Machine-learning estimates, not calculations

With ML-estimated r2SCAN+rVV10, we obtain for TiSi2 (010) [Cmcm] on fluorite-type HgF2 (111) (remark: this method failed a lab check: work of separation) an interfacial work of separation of 3.2 J/m2.

With ML-estimated r2SCAN+rVV10, we obtain for hexagonal NbB2 (11-20) on tetragonal WSi2 (001) an interfacial work of separation of 3.6 J/m2.